Estimated by a model fitted to DFT

hexagonal NbN (10-11)/SnSe (100) (Pnma) junction by ML-predicted r2SCAN+rVV10 (remark: this method failed a lab check: work of separation) => ideal work of separation (W_sep) 2.01 J/m²
C15 ScNi2 (100)/fcc Au (100) junction by ML-predicted r2SCAN+rVV10 => ideal work of separation (W_sep) 3.36 J/m²
R-3m LiPb(11-20) on Pnnm InS(100) by ML-predicted r2SCAN+rVV10 (remark: this method failed a lab check: work of separation) => ideal work of separation (W_sep) 0.52 J/m²
η′-Cu6Sn5 (100)/fcc Pb (110) junction by ML-predicted r2SCAN+rVV10 => ideal work of separation (W_sep) 1.31 J/m²
C15 NdPt2 (110)/rhombohedral Sb (0001) junction by ML-predicted r2SCAN+rVV10 => ideal work of separation (W_sep) 1.65 J/m²
orthorhombic Ru4Si3 (001)/bcc K (100) junction by ML-predicted r2SCAN+rVV10 => ideal work of separation (W_sep) 1.24 J/m²
fcc Cu (110)/C40 TaGe2 (10-11) junction by ML-predicted r2SCAN+rVV10 => ideal work of separation (W_sep) 2.93 J/m²
cubic TmMg (110)/bcc Na (111) junction by ML-predicted r2SCAN+rVV10 => ideal work of separation (W_sep) 0.89 J/m²
cubic GeTe (100)/tetragonal Ba2SnO4 (001) junction by ML-predicted r2SCAN+rVV10 => ideal work of separation (W_sep) 0.78 J/m²
orthorhombic AlGaN2 (010) [wurtzite (10-10)]/rhombohedral RbHoS2 (10-11) junction by ML-predicted r2SCAN+rVV10 => ideal work of separation (W_sep) 0.72 J/m²
Fd-3m HfMo2(111) on P63/mmc Ru(0001) by ML-predicted r2SCAN+rVV10 => ideal work of separation (W_sep) 5.86 J/m²
Fm-3m VN(100) on C2/c SrAl4O7(100) by ML-predicted r2SCAN+rVV10 (remark: this method failed a lab check: work of separation) => ideal work of separation (W_sep) 0.78 J/m²
Pnma Ir3Si4(100) on Fm-3m NdSe(100) by ML-predicted r2SCAN+rVV10 => ideal work of separation (W_sep) 1.9 J/m²
Pm-3m YAg(110) on Fm-3m TaC(100) by ML-predicted r2SCAN+rVV10 => ideal work of separation (W_sep) 2.17 J/m²
β-Ag2MoO4 (110)/cubic PbTe (110) junction by ML-predicted r2SCAN+rVV10 => ideal work of separation (W_sep) 0.87 J/m²
Fm-3m Ca(100) on Im-3m W(100) by ML-predicted r2SCAN+rVV10 => ideal work of separation (W_sep) 2.02 J/m²
tetragonal CdSiAs2 (101)/cubic BaZrO3 (100) junction by ML-predicted r2SCAN+rVV10 => ideal work of separation (W_sep) 0.5 J/m²
half-Heusler NbFeSb (100)/cubic GaAs (110) junction by ML-predicted r2SCAN+rVV10 => ideal work of separation (W_sep) 1.6 J/m²
Zr(0001) on Ta-ended TaN(10−12) (tungsten carbide structure) by ML-predicted r2SCAN+rVV10 (remark: this method has passed no lab check, and failed one on pairs that react) => separation work 3.88 J/m²
Pnma SrNbO3(010) on P-3m1 Ba3MgNb2O9(01-11) by ML-predicted r2SCAN+rVV10 (remark: this method failed a lab check: work of separation) => ideal work of separation (W_sep) 2.96 J/m²
orthorhombic CaSO4 (001)/hexagonal AlN (10-10) junction by ML-predicted r2SCAN+rVV10 => ideal work of separation (W_sep) 0.78 J/m²
orthorhombic Nb5B6 (010)/cubic LaNi2 (100) junction by ML-predicted r2SCAN+rVV10 => ideal work of separation (W_sep) 3.64 J/m²
oP10-CrB4 (100)/L10 MnPt (001) junction by ML-predicted r2SCAN+rVV10 => ideal work of separation (W_sep) 5.52 J/m²
tetragonal Nb5Si3 (110)/cubic GeTe (110) junction by ML-predicted r2SCAN+rVV10 (remark: this method failed a lab check: work of separation) => ideal work of separation (W_sep) 2.51 J/m²
P6/mmm BaAg5(10-10) on I4/mmm Ca4As2O(001) by ML-predicted r2SCAN+rVV10 (remark: this method failed a lab check: work of separation) => ideal work of separation (W_sep) 0.99 J/m²
hexagonal Ta3AlC2 (0001)/cubic Ba3SnO (100) junction by ML-predicted r2SCAN+rVV10 => ideal work of separation (W_sep) 2.04 J/m²
Ccce AuSn4(110) on Im-3m Nb(100) by ML-predicted r2SCAN+rVV10 => ideal work of separation (W_sep) 3.28 J/m²
Pna21 ZnCl2(010) on F-43m CdSe(100) by ML-predicted r2SCAN+rVV10 => ideal work of separation (W_sep) 0.78 J/m²
monoclinic TaSb2 (20-1)/orthorhombic Cr3C2 (001) junction by ML-predicted r2SCAN+rVV10 => ideal work of separation (W_sep) 2.65 J/m²
tetragonal CoSn2 (100)/monoclinic GaTe (20-1) junction by ML-predicted r2SCAN+rVV10 (remark: this method failed a lab check: work of separation) => ideal work of separation (W_sep) 0.36 J/m²
hexagonal LiPd (10-11)/cubic GaP (110) junction by ML-predicted r2SCAN+rVV10 (remark: this method failed a lab check: work of separation) => ideal work of separation (W_sep) 1.74 J/m²
body-centered tetragonal In (001)/cubic VN (100) junction by ML-predicted r2SCAN+rVV10 => ideal work of separation (W_sep) 0.81 J/m²